ML-estimated thermal conductivity κ [Ga2HgTe4] = 1.08 W/(m K)
ML-estimated thermal conductivity κ [antifluorite Mg2C] = 17.7 W/(m K)
ML-estimated thermal conductivity κ [CoO3] = 8.2 W/(m K)
ML-estimated thermal conductivity κ [AlRuAs] = 11.9 W/(m K)
ML-estimated thermal conductivity κ [PrSb2Te3] = 1.41 W/(m K)
ML-estimated thermal conductivity κ [GeBiO3 (R-3)] = 3.42 W/(m K)
ML-estimated thermal conductivity κ [HfNiSb] = 5.9 W/(m K)
ML-estimated thermal conductivity κ [Co2Al5Zr] = 26.1 W/(m K)
ML-estimated thermal conductivity κ [Cs2Se] = 0.486 W/(m K)